formula & symmetry & functional & result \\
\hline
Gd₁₁Lu₅O₂₄ & C2 & ML-r²SCAN and HSE06 & sum of IR intensities 32321 km/mol \\
AuMo₆Te₆ & C2 & ML-r²SCAN & avg. Im ε_inter for λ from 800 to 2500 nm 7 \\